ML estimates for possibly hypothetical materials (not first-principles results):

We ran ML-r2SCAN shifted to the HSE06 gap+SOC on CsSnSbF₆ [No. 143] and found that its birefringence at 589 nm is 0.097. We ran ML-r2SCAN+U shifted to the HSE06 gap on Cs6Fe9O16 [R32] and found that its birefringence at 589 nm is 0.038. We ran ML-r2SCAN shifted to the HSE06 gap on Ag4BiF7 [P-1] and found that its birefringence at 589 nm is 0.064. When Y₄CuAg₃S₈ [No. 146] is calculated with ML-r2SCAN+rVV10 shifted to the HSE06 gap, the birefringence at 589 nm is 0.070. When EuInSi4N7 [P63mc] is calculated with ML-r2SCAN shifted to the HSE06 gap, the birefringence at 589 nm is 0.031. When YbIAt [No. 129] is calculated with ML-r2SCAN+rVV10 shifted to the HSE06 gap, the birefringence at 589 nm is 0.063. We ran ML-r2SCAN shifted to the HSE06 gap on LaBTe₃ [No. 14] and found that its birefringence at 589 nm is 0.56. When SrCaTeSe [No. 129] is calculated with ML-r2SCAN+rVV10 shifted to the HSE06 gap, the birefringence at 589 nm is 0.0071. When La4Be3GeTe12Au4 [C2] is calculated with ML-r2SCAN+rVV10 shifted to the HSE06 gap, the birefringence at 589 nm is 0.39. We ran ML-r2SCAN shifted to the HSE06 gap on ThVO4Br [C2/m] and found that its birefringence at 589 nm is 0.222. We ran ML-r2SCAN shifted to the HSE06 gap on Ca2SnO2Se2 [P-31c] and found that its birefringence at 589 nm is 0.29. When ScLiO₄ [No. 15] is calculated with ML-r2SCAN shifted to the HSE06 gap, the birefringence at 589 nm is 0.245.